Crystal & Theory & Remark & Gate electrode EWF [eV] \\
\hline
V on top of a-SiO2 & ML-r²SCAN & a learned potential made the glass; this method failed a lab check & 3.92 \\
TcZr on top of a-ZrO2, interfacial oxygen 2 nm⁻² & ML-r²SCAN & a learned potential made the glass; this method failed a lab check & 3.74 \\
largely disordered LuNb on amorphous HfO2 & ML-r²SCAN & a learned potential made the glass; this method failed a lab check & 3.42 \\
crystalline VN on top of a-SiO2 & ML-r²SCAN & a learned potential made the glass; this method failed a lab check & 3.96 \\
crystalline Ta3NbN4 on amorphous Al2O3 with 2 O/nm² between them & ML-r²SCAN & a learned potential made the glass; this method failed a lab check & 4.44 \\
largely disordered Be3Ca on top of a-Al2O3, interfacial oxygen 7 nm⁻² & ML-r²SCAN & a learned potential made the glass; this method failed a lab check & 3.20 \\
crystalline Pt3Ni on amorphous Al2O3 & ML-r²SCAN & a learned potential made the glass; this method failed a lab check & 5.44 \\
AlMo on amorphous HfSiO4 & ML-r²SCAN & a learned potential made the glass; this method failed a lab check & 3.98 \\
PtTa on top of a-SiO2 & ML-r²SCAN & a learned potential made the glass; this method failed a lab check & 4.35 \\
Zr3Ir on top of a-HfSiO4 & ML-r²SCAN & a learned potential made the glass; this method failed a lab check & 3.89 \\
largely disordered PbPd on top of a-Al2O3 & ML-r²SCAN & a learned potential made the glass; this method failed a lab check & 4.22 \\
Rh3Ag on top of a-Al2O3 & ML-r²SCAN & a learned potential made the glass; this method failed a lab check & 4.44 \\
largely disordered AuIr on top of a-ZrO2, interfacial oxygen 4.5 nm⁻² & ML-r²SCAN & a learned potential made the glass; this method failed a lab check & 5.84 \\
crystalline Ir on amorphous HfSiO4 & ML-r²SCAN & a learned potential made the glass; this method failed a lab check & 5.41 \\
Cu3Os on amorphous HfO2 & ML-r²SCAN & a learned potential made the glass; this method failed a lab check & 4.03 \\
largely disordered LuTi on top of a-HfSiO4 & ML-r²SCAN & a learned potential made the glass; this method failed a lab check & 3.65 \\